Estimated by a model fitted to DFT

{"compound": "α-quartz SiO2", "system": "complex of a copper interstitial and interstitial nitrogen", "method": "ML-predicted HSE06", "binding energy for all-neutral constituents [eV]": 4.63}